# Predictions of a model fitted to DFT for possibly hypothetical materials

We ran ML-r2SCAN on the Ge–Ga exchange defect in iron gallium germanide FeGaGe (Fddd) (charge: 0) and found that its energy to exchange two nearby atoms is 0.19 eV. When the Fe–Nb exchange defect in iron niobium oxide Fe₂Nb₄O₁₃ (P2₁/c) (charge: 0) is calculated with ML-r2SCAN+U, the energy to exchange two nearby atoms is 0.76 eV. When Hf and Si on each other's sites in HfSi (Pnma) (charge: 0) is calculated with ML-r2SCAN, the energy to exchange two nearby atoms is 5.84 eV. When Sr and La on each other's sites in Sr2LaSi6 (P6/mmm) (charge: 0) is calculated with ML-r2SCAN, the energy to exchange two nearby atoms is 0.05 eV. When the Hf–W exchange defect in intermetallic HfW₃ (Immm) (charge: 0) is calculated with ML-r2SCAN, the energy to exchange two nearby atoms is 0.25 eV. When the Bi–Pa exchange defect in bismuth protactinium oxide BiPaO₄ (P2/c) (charge: 0) is calculated with ML-r2SCAN, the energy to exchange two nearby atoms is 1.15 eV. When the Mo–Zr exchange defect in zirconium molybdenum nitride Zr₃MoN₆ (P2₁/m) (charge: 0) is calculated with ML-r2SCAN, the energy to exchange two nearby atoms is 1.33 eV. We ran ML-r2SCAN on Ca and Ta on each other's sites in Ca4Sm6Ta2O21 (C2/c) (charge: 0) and found that its energy to exchange two nearby atoms is 1.78 eV. When Co and Ba on each other's sites in Mg2CoBa (P4/mmm) (charge: 0) is calculated with ML-r2SCAN, the energy to exchange two nearby atoms is 3.15 eV. We ran ML-r2SCAN+rVV10 on the As–Ga exchange defect in MnGa₇As₇P₄ (P6₃mc) (charge: 0) and found that its energy to exchange two nearby atoms is 1.83 eV. When the Zn–Pd exchange defect in intermetallic Mg₆PdZn₅ (P2/m) (charge: 0) is calculated with ML-r2SCAN, the energy to exchange two nearby atoms is -0.01 eV. When the Ca–Ru exchange defect in calcium ruthenium germanide CaRu₂Ge₂ (P4/nmm) (charge: 0) is calculated with ML-r2SCAN, the energy to exchange two nearby atoms is 2.95 eV. When the Y–Ga exchange defect in yttrium gallium selenide Y₃Ga₄Se (R3̄m) (charge: 0) is calculated with ML-r2SCAN, the energy to exchange two nearby atoms is 3.74 eV. When the Au–In exchange defect in intermetallic ScAuIn₂ (P4/mmm) (charge: 0) is calculated with ML-r2SCAN, the energy to exchange two nearby atoms is 0.63 eV. When Cs and S on each other's sites in CsTa3S6 (P63/mcm) (charge: 0) is calculated with ML-r2SCAN, the energy to exchange two nearby atoms is 5.80 eV. We ran ML-r2SCAN+rVV10 on the S–Se exchange defect in Mo₂Se₃S (P3m1) (charge: 0) and found that its energy to exchange two nearby atoms is -0.11 eV. We ran ML-r2SCAN+rVV10 on Ge and Sn on each other's sites in Sn2Ge3 (Pnma) (charge: 0) and found that its energy to exchange two nearby atoms is 0.09 eV. We ran ML-r2SCAN+rVV10 on the Al–Sb exchange defect in Al₂SbAs (I4̄2d) (charge: 0) and found that its energy to exchange two nearby atoms is 3.05 eV. We ran ML-r2SCAN on the Pd–Ru exchange defect in intermetallic Sr₄RuPd₃ (P4/mmm) (charge: 0) and found that its energy to exchange two nearby atoms is -0.02 eV. We ran ML-r2SCAN+U on the Al–Se exchange defect in Al₂O₂(SeO₃) (P2₁/c) (charge: 0) and found that its energy to exchange two nearby atoms is 2.99 eV. When the Ba–Mg exchange defect in barium magnesium mercury telluride BaMg₃HgTe₅ (P2₁3) (charge: 0) is calculated with ML-r2SCAN+rVV10, the energy to exchange two nearby atoms is 1.64 eV. When Ga and Ca on each other's sites in CaGaF5 (Cmcm) (charge: 0) is calculated with ML-r2SCAN+U, the energy to exchange two nearby atoms is 2.18 eV. When Lu and O on each other's sites in Lu(TeO3)F (P21/m) (charge: 0) is calculated with ML-r2SCAN, the energy to exchange two nearby atoms is 7.97 eV. We ran ML-r2SCAN on the Sn–Au exchange defect in intermetallic SrAu₂Sn (Pnma) (charge: 0) and found that its energy to exchange two nearby atoms is 0.71 eV.